Surrogate-model predictions for real and hypothetical materials (not simulated directly)

compound, space group, functional, longitudinal sound speed [km/s]
Pt₅SiP, #123, ML-r2SCAN meta-GGA, 4.2
Ca₂FeSbSe₅, #62, ML-r2SCAN+rVV10, 3.6